Machine-learning estimates, not calculations

| crystal | method | remark | W_sep [J m⁻²] |
|---|---|---|---|
| P42/mnm TaO2(101) on Fm-3m Ca(111) | ML-estimated r²SCAN+rVV10 | - | 1.7 |
| cubic ScPd3(100) deposited on hcp Tl(0001) | ML-estimated r²SCAN+rVV10 | - | 2.25 |
| hexagonal Zr(10-11) deposited on orthorhombic Mo2C(101) | ML-estimated r²SCAN+rVV10 | - | 4.87 |
| Ca(001) on Ti2N(111) (anti-rutile structure) | ML-estimated r²SCAN+rVV10 | this method has passed no lab check, and failed one on pairs that react | 1.58 |
| tetragonal Zr3GeO8(001) deposited on trigonal HfSe2(0001) | ML-estimated r²SCAN+rVV10 | - | 0.27 |
| bcc Li(110) deposited on cubic TiRu(111) | ML-estimated r²SCAN+rVV10 | - | 2.59 |
| rhombohedral Ni3S2(10-11) deposited on rhombohedral LiPb(01-12) | ML-estimated r²SCAN+rVV10 | - | 1 |
| Fm-3m Ag(110) on I4/mcm Ir3Si(110) | ML-estimated r²SCAN+rVV10 | - | 3.02 |